Estimates, from a fitted model

For each compound: ML-estimated thermal conductivity [W m⁻¹ K⁻¹]; ML-estimated bulk modulus [GPa]; ML-estimated melting point T_m [K]
Fe₄YAs₂ = 5.2 103 1458
LaCuMoS = 5.5 94 1577
Tl₃NbS₃.₂₇Se₀.₇₃ (P4̄3m) = 0.364 23.5 921
CsLaMnCd4Te7 = 0.57 26.4 1149
ScAl₀.₂₅Ga₀.₇₅Ge = 19.3 88 1361
PdCu₂O₄ = 5.2 133 1220
YbPbBrO3 = 1.92 65 1381
ZrSn = 13.5 105 1942
EuTl₉Te₆ = 0.440 28.0 894
CoKP = 15.1 32.6 1139
As7Ir12Nd2 = 6.3 212 1850
VCuSe₂ = 1.82 75 1311
CdGeAsP = 4.43 72 985
V₃O₆N = 2.73 97 1316
ZnHf₃Sr₆O₁₃ = 1.86 125 2168
La₄BaS₇ = 1.13 68 1967
MnTm₃Rb₄PO₁₀ = 1.35 82 1602
CuSrK₂O₃ = 2.47 67 1404
Zn₆Sr₄Ba₅Sb₁₀ = 1.09 40.2 1396
AlSr₂NO₂ = 1.87 103 1838
Sr₃Sb₂ = 1.31 34.6 1695
MgSb₂ = 3.30 34.5 826
Bi₃Hg₂Na₃Se₈ = 0.447 31.2 881
Sr₂Sc₀.₃La₀.₇PO₆ = 1.89 109 2101
ZnSiP₁.₉As₀.₁ = 15.7 93 1625
Ca₀.₉Y₀.₁F₂.₁₈ = 3.79 82 1451
GaSiTe₃ = 1.06 32.9 886
ZnSb₂Se₄ = 0.85 28.0 850
EuS₂Sb₂ = 2.31 36.9 1235
BaTe0.99Cl0.01 = 4.17 32.5 2006
Si2.76Ge0.24N3.71O0.22 = 21.7 211 2134
CuF = 2.26 62 867